Surrogate-model predictions

| compound | symmetry | system | functional | remark | result |
|---|---|---|---|---|---|
| 4H-SiC | P63mc | Fe_Si-Si_C pair | ML-predicted HSE06 | shallow levels aren't counted | (+3/+2) level measured from the valence band maximum 0.08 eV |
| β-Ga2O3 | C2/m | single K atom replacing Ga immediately neighbouring an extra K atom between lattice sites | ML-estimated HSE06 | shallow levels aren't counted | energy of the 0/-1 transition above the valence band top 1.2 eV |